Estimated by a model fitted to DFT

We ran surrogate HSE06 on the Sn_Hf-Mn_i pair in monoclinic HfO2 and found that its stabilization energy of the pair in Sn_Hf(0) + Mn_i(+4) → Sn_Hf–Mn_i(+4) is 0.24 eV.